compound	space group	case	functional	remark	result
Hf9Zn20Ru5C6	P42/mcm	-	ML-r²SCAN	-	bulk modulus 158 GPa
tetragonal AgMg2InSe4	I-42m	Li at the Mg position, in the growth that favours it most	ML-r2SCAN+rVV10 with HSE06 band edges	further charges may be stable	formation energy with Fermi level in mid gap 0.4 eV
tetragonal FeV8B7O32	I-42m	-	ML-r2SCANh	-	formation energy -2.4 eV/atom
monoclinic Cs3Mg2Ga3Hg6Se14	Cm	temperature: 300	ML-r²SCAN	-	mean lattice thermal conductivity with one isotope of each element at 300 K by the Boltzmann equation in r2SCAN 0.29 W/(m K)
SiO2/HfO2 (amorphous, oxide dipole layer with Al/Rb = 75/25)	-	-	ML-r²SCAN	a learned potential made the glass; this method failed a lab check; the HfO2 is largely crystalline	threshold shift -0.57 V
tetragonal Ca2OTe	P4/nmm	Cl at the O position, in the growth that favours it most	ML-r2SCAN+rVV10 with HSE06 band edges	further charges may be stable	formation energy with Fermi level in mid gap 0.4 eV
(110) tetragonal Ta9W12SnBi surface	I4/mmm	-	an ML model of the study of adsorption in HSE06 (starting from r2SCAN's structures)	-	adsorption energy of COOH by HSE06 -2.4 eV
SiO2/HfO2 (amorphous, oxide dipole layer with Th/W = 50/50)	-	-	ML-r²SCAN	a learned potential made the glass; this method failed a lab check; the HfO2 is largely crystalline	threshold shift -0.28 V
(101) orthorhombic MgScAlSe4 surface	Imma	-	ML-r²SCAN	-	ionization energy 5.1 eV
hexagonal actinium chloride	P63/m	-	ML-r2SCAN+rVV10	without LO-TO splitting	highest zone-center phonon frequency 237 cm-1
Gd3Si5 on SiGe(001)	-	-	ML-r2SCAN with HSE06 band edges	this method failed a lab check; 4f levels left out	electron barrier 0.4 eV
amorphous Sb33Ga22Ge9Se36	-	-	ML-r2SCAN+D3	a learned potential made the glass	predicted gap without tail states 1.3 eV
Mg(0001) on TaN-ended Ta2N(11−21) (ε-Fe2N structure)	-	-	ML-r2SCAN+rVV10	this method failed a lab check	work of separation 2.3 J/m²
amorphous Sb39As12Te27Se22	-	-	ML-r2SCAN+D3	a learned potential made the glass	formation energy 0.0 eV/atom
single-layer ZrNCl/Cd(10-10) interface	-	-	ML-r2SCAN+rVV10 with HSE06 band edges	this method failed a lab check	electron barrier 0.2 eV
tetragonal Mn3Cu6Sn3Ge2S16	I-42m	-	ML-r2SCAN and PBEsol+U	-	static dielectric constant 12
rhombohedral Sm7Mo7O30	R-3	-	ML-HSE06	-	electronic permittivity 4.9
Se43S34La18Te5 glass	-	-	ML-r²SCAN	a learned potential made the glass	static dielectric constant 16
Bi2Te3	Cmc21	Te vacancy	ML-r2SCAN with HSE06 band edges	further charges may be stable	transition level above valence band (0/-1) 0.7 eV
(010) monoclinic SrPdP surface	Cm	-	ML-r²SCAN	-	surface energy 1.1 J/m2
Y(0001)/paratellurite-structured TeO2(101) interface	-	-	ML-r2SCAN+rVV10	this method failed a lab check	work of separation 5.2 J/m²
single-layer GaS/Pt(111) interface	-	-	ML-r2SCAN+rVV10 with HSE06 band edges	this method failed a lab check	electron barrier 1.1 eV
CdAlSbTe	R3m	-	ML-r²SCAN	-	static dielectric constant 11
MgMn3Ru3As4	P-6m2	-	ML-r²SCAN	-	plasma frequency 2.4 eV